Students should remember that LaNb4Sb12 has an ML-estimated Young modulus of 137 GPa.

Students should remember that Ti0.54Fe0.18Ru0.12Al0.16 (R-3m, rhombohedral) has an ML-estimated Young modulus of 202 GPa.